Machine-learning estimates, not calculations

We ran ML-predicted HSE06 on the Ca_Hf-Ca_Hf pair in m-HfO2 (remark: shallow levels aren't counted) and found that its -2/-4 level below the conduction band minimum is 3.65 eV. We ran ML-estimated HSE06 on a Cl interstitial next to a H_i interstitial in cubic Sc2O3 (space group Ia-3) (remark: shallow levels aren't counted) and found that its transition level above valence band (0/-1) is 4.18 eV.